Please note that all values here are machine-learned estimates of the indicated method's results, not actual calculations or measurements. Some random noise has been added.

Surrogate HSE06 predicts the neutral-interstitial binding energy for silicon containing Au at an interstitial site attached to the Zn2V cluster to be 4.20 eV.
Density functional theory with surrogate r2SCAN+rVV10 puts the relaxed separation work for Sn(100) deposited over Ti at a coverage of 1.30 ML on rhombohedral MoB2-type MoB2(10-14) (remark: this method has passed no lab check, and failed one on pairs that react) at 3.72 J/m².
Modelling Re on the In sublattice and an interstitial Mn atom in adjacent positions in the crystalline InGaZnO4, with Ga and Zn ordered in rows lattice (remark: all defects neutral) with surrogate HSE06, one finds that the pair binding energy is 2.1 eV.
The surrogate r2SCAN+rVV10 value of the interfacial work of separation for C49-type HfSi2(111) covered first with 2.6 H atoms per square nanometre and then with Sn(100) (remark: this method has passed no lab check, and failed one on pairs that react) is 1.0 J/m2.
Surrogate r2SCAN | the Cr(110)/TaN-ended ε-TaN-type TaN(11-21) stack with a sheet density of 1.1e15 P atoms per cm² between the layers (remark: not checked against measurements) | interfacial work of separation (both surfaces relaxed, impurity retained by the one that binds it more strongly) | 1.9 J/m2
With surrogate r2SCAN, the interfacial dopant segregation energy for C on a host lattice site at the plane of contact between TiAl3 and Si(001) (remark: an idealized interface) is -0.1 eV.
For the segregation energy (negative when the best interface site is more stable than a site inside the semiconductor) of the RhBi/Si(001) interface with interstitial Fe (remark: an idealized interface), surrogate r2SCAN yields -1.7 eV.
Surrogate r2SCAN predicts the interfacial work of separation (both surfaces relaxed, impurity retained by the one that binds it more strongly) for the Ir(001)/zabuyelite-type Li2CO3(001) boundary decorated with 9.7 atoms of S per square nanometre (remark: not checked against measurements) to be 0.0 J/m².
